Surrogate-model predictions

Calculations on the TiN(001)–LaPO4(001) interface with surrogate r2SCAN+rVV10 (remark: this method failed a lab check: a work of adhesion's change between two substrates) yield a work of separation of 0.88 J/m2. With surrogate r2SCAN+rVV10, we obtain for NiAl(110) grown on TlBr(110) (remark: this method failed a lab check: work of separation) a work of separation of 0.59 J/m2. Calculations on Pd(111) grown on RbBr(100) with surrogate r2SCAN+rVV10 (remark: this method failed a lab check: work of separation) yield a work of separation of 0.55 J/m2. With surrogate r2SCAN+rVV10, we obtain for Fm-3m MgS(100) on Fd-3m La2Hf2O7(110) a work of separation of 0.94 J/m2. Calculations on Ir(111) grown on MnTe(0001) with surrogate r2SCAN+rVV10 (remark: this method failed a lab check: work of separation) yield a work of separation of 2.05 J/m2. With surrogate r2SCAN+rVV10, we obtain for P21/m ZrTe3(10-1) on F-43m ThNiSn(110) (remark: this method failed a lab check: work of separation) a work of separation of 1.81 J/m2. With surrogate r2SCAN+rVV10, we obtain for NiAs(10-11) grown on Ti2AlN(0001) a work of separation of 4.52 J/m2. With surrogate r2SCAN+rVV10, we obtain for TaB(010) grown on ZrSe3(001) (remark: this method failed a lab check: work of separation) a work of separation of 2.58 J/m2. With surrogate r2SCAN+rVV10, we obtain for Cr5B3(112) grown on La2O2Se(01-11) (remark: this method failed a lab check: work of separation) a work of separation of 1.85 J/m2. Calculations on TeO2(100) grown on ZrSiO4(110) with surrogate r2SCAN+rVV10 yield a work of separation of 0.51 J/m2. Calculations on MgAg(100) grown on hexagonal CdSe(11-20) with surrogate r2SCAN+rVV10 (remark: this method failed a lab check: work of separation) yield a work of separation of 0.97 J/m2. With surrogate r2SCAN+rVV10, we obtain for ZrRu(111) grown on Ga(111) a work of separation of 4.16 J/m2. Calculations on Al(111) grown on MgF2(100) with surrogate r2SCAN+rVV10 (remark: this method failed a lab check: work of separation) yield a work of separation of 0.23 J/m2. Calculations on RbAlF4(111) grown on BaGeF6(10-10) with surrogate r2SCAN+rVV10 yield a work of separation of 0.42 J/m2. Calculations on AlB2(0001) grown on WC(10-11) with surrogate r2SCAN+rVV10 yield a work of separation of 4.33 J/m2. Calculations on R-3m PtCoO2(0001) on I4/mcm Ba3SiO5(112) with surrogate r2SCAN+rVV10 (remark: this method failed a lab check: work of separation) yield a work of separation of 1.16 J/m2. Calculations on CaAg(001) grown on KNdS2(0001) with surrogate r2SCAN+rVV10 (remark: this method failed a lab check: work of separation) yield a work of separation of 0.36 J/m2. Calculations on LaOBr(001) grown on MgTa2O6(100) with surrogate r2SCAN+rVV10 yield a work of separation of 0.25 J/m2. With surrogate r2SCAN+rVV10, we obtain for Y2BiO2(103) grown on BaTe3(101) (remark: this method failed a lab check: work of separation) a work of separation of 0.84 J/m2. With surrogate r2SCAN+rVV10, we obtain for Tc(0001) grown on Hf2Ge(211) a work of separation of 4.2 J/m2. Calculations on P4/nmm AgLaOS(001) on Pnnm In4Se3(010) with surrogate r2SCAN+rVV10 yield a work of separation of 0.66 J/m2. Calculations on Ni2Ge(100) grown on Ba2ZnSb2(011) with surrogate r2SCAN+rVV10 (remark: this method failed a lab check: work of separation) yield a work of separation of 1.57 J/m2. Calculations on hexagonal GaN(11-20) grown on CaO(100) with surrogate r2SCAN+rVV10 yield a work of separation of 0.8 J/m2. Calculations on PaAs2(001) grown on ZrTe2(0001) with surrogate r2SCAN+rVV10 yield a work of separation of 0.44 J/m2.